At the ML model of a dielectric-dependent hybrid + spin-orbit coupling level, CaSnO3/SrSnO3 grown on NaNbO3(001) (remark: this method failed a lab check) shows a valence band offset Ev(first layer) − Ev(second layer) of -0.05 eV.